Estimates for ideal, clean interfaces

Within ML-predicted r2SCAN+rVV10, C2/m BiS2 (10-1) on top of P-62m SrAs (10-10) is found to have a work of separation of 1.24 J/m².

Within ML-predicted r2SCAN+rVV10, P-43m Cu3TaS4 (100) on top of I-42m Ag2ZnSnS4 (001) is found to have a work of separation of 0.88 J/m².

Within ML-predicted r2SCAN+rVV10, P6_222 TaGe2 (10-11) on top of P6_3/mmc Mo2GaC (0001) is found to have a work of separation of 4.21 J/m².

Within ML-predicted r2SCAN+rVV10, P4/mbm Hf3Ge2 (111) on top of Pm-3m BaMoO3 (100) is found to have a work of separation of 2.85 J/m².

F-43m ScNiSb(110) on P21/m PbTi3O7(100) was studied in ML-predicted r2SCAN+rVV10, where its work of separation equals 1.36 J/m².

I4/mmm In(110) on Pnma SrHfO3(010) was studied in ML-predicted r2SCAN+rVV10 (remark: this method failed a lab check: work of separation), where its work of separation equals 0.7 J/m².

R-3m PdCoO2 (0001) on top of R-3m B (10-11) was studied in ML-predicted r2SCAN+rVV10 (remark: this method failed a lab check: work of separation), where its work of separation equals 5.14 J/m².

P213 RuGe(100) on P63/mmc BaAgSb(10-10) was studied in ML-predicted r2SCAN+rVV10, where its work of separation equals 1.36 J/m².

Within ML-predicted r2SCAN+rVV10, I-4 Zr3Te (110) on top of Fm-3m ScSe (100) is found to have a work of separation of 1.98 J/m².

Co (0001) on top of anti-CdI2-structured Nb2C (01−11) was studied in ML-predicted r2SCAN+rVV10 (remark: this method has passed no lab check, and failed one on pairs that react), where its work of separation equals 3.96 J/m².

R-3m CdCN2 (01-12) on top of Fm-3m ZrO2 (110) was studied in ML-predicted r2SCAN+rVV10, where its work of separation equals 1.69 J/m².

P6_3mc MoN (10-10) on top of P6_3/mmc Tl (10-10) was studied in ML-predicted r2SCAN+rVV10, where its work of separation equals 1.39 J/m².

Within ML-predicted r2SCAN+rVV10, I4/mcm KInTe2(211) on Fm-3m KCl(100) is found to have a work of separation of 0.23 J/m².

Within ML-predicted r2SCAN+rVV10, Pm-3m Ba3SnO(110) on Fm-3m Rh(110) is found to have a work of separation of 1.91 J/m².

Within ML-predicted r2SCAN+rVV10, R-3c Zr3O (10-11) on top of Pmmn TaNi3 (010) is found to have a work of separation of 4.48 J/m².

Within ML-predicted r2SCAN+rVV10, P6/mmm YSi2 (10-10) on top of Fm-3m PbS (110) (remark: this method failed a lab check: work of separation) is found to have a work of separation of 0.74 J/m².

P-3m1 Ta2C (0001) on top of I4/mmm Sr3Ti2O7 (001) was studied in ML-predicted r2SCAN+rVV10 (remark: this method failed a lab check: work of separation), where its work of separation equals 1.31 J/m².

P6/mmm NbB2(10-11) on Imm2 Cu2GeTe3(010) was studied in ML-predicted r2SCAN+rVV10, where its work of separation equals 1.25 J/m².

Within ML-predicted r2SCAN+rVV10, Cmcm YGe3 (010) on top of P6_3/mmc Zr3Al3C5 (0001) is found to have a work of separation of 2.53 J/m².

Pm-3m ErMg (100) on top of Cmc2_1 Ca3Ti2O7 (100) was studied in ML-predicted r2SCAN+rVV10 (remark: this method failed a lab check: work of separation), where its work of separation equals 2.11 J/m².

Within ML-predicted r2SCAN+rVV10, I4/mmm Pr2O2Te (103) on top of Fd-3m Ge (110) is found to have a work of separation of 0.94 J/m².

P4/nmm ZrS (001) on top of P6_3/mmc Re (10-10) was studied in ML-predicted r2SCAN+rVV10, where its work of separation equals 2.2 J/m².

Within ML-predicted r2SCAN+rVV10, Pm-3m ZrIr3(110) on Cmm2 V2MoO8(010) (remark: this method failed a lab check: work of separation) is found to have a work of separation of 2.85 J/m².

Within ML-predicted r2SCAN+rVV10, Fd-3m SrPd2 (100) on top of P4/nmm PrSF (001) (remark: this method failed a lab check: work of separation) is found to have a work of separation of 1.47 J/m².